Surrogate-model predictions

cubic Nb(111) on a cubic AlP(100) substrate / ML-predicted r²SCAN+rVV10 (remark: this method failed a lab check: work of separation) / work per unit area to separate the interface into two free surfaces 3.87 J/m²